Estimated by a model fitted to DFT

monoclinic HfO2 (P21/c), Mg_Hf-Na_i pair
functional: ML-HSE06
remark: shallow levels aren't counted
energy of the +1/-1 transition above the valence band top: 0.99 eV

monoclinic gallium sesquioxide, complex of the C interstitial and the vanadium interstitial
functional: estimated hybrid DFT (HSE06)
remark: shallow levels aren't counted
triple donor level (+3/+2) above E_v: 2.44 eV

cubic diamond (C), interstitial N atom immediately neighbouring the Ga_C substitutional defect
functional: estimated HSE06
remark: shallow levels aren't counted
location of ε(+1/0) above the valence band edge: 0.61 eV

wurtzite GaN, Cd substituting for Ga paired with a Fe interstitial
functional: estimated HSE06
remark: shallow levels aren't counted
transition level for +1/0 relative to the VBM: 1.49 eV